Estimates, from a fitted model

# ML-estimated volume modulus [GPa]; ML-estimated volume per atom [Å³]
La2HfO5: 131 15.89
Ba2EuZn3O7: 109 14.57
DySBr: 26.6 28.7
LaTe1.36S0.24: 55 31.9
P4Se3O7: 13.4 19.32
P-3m1 YbMg2Mn2: 43.5 21.7
Zn50Se2: 74 15.63
SbIF12: 12.7 14.93
Cs5LuSb14: 18.5 39.8
GdCuBi: 66 23.7
ordered HfSn0.5Ge0.5: 130 20.1
Sm2Ru2S7: 104 18.70
YMgGe4P7: 68 20.4
CeZr2Co2: 81 19.51
In3Se4: 39.4 25.9
HgSe0.59S0.41: 55 26.6
Fe0.7Cd0.3F2: 94 12.69
Nd3Ni4Ge4: 109 18.15
TeNb10H10: 165 10.86
P-3m1 Mg3Bi0.995Te0.01P0.0995Sb0.8955: 43.8 26.4
K2Mg(SiO3)2: 72 13.57
La2Ta2O9: 145 13.60
Ni0.384Zn0.576Cu0.03Pb0.01CO3: 128 9.44
Fd-3m Zn0.74Fe0.162Ba0.018Mg0.08Al1.99S4: 92 18.20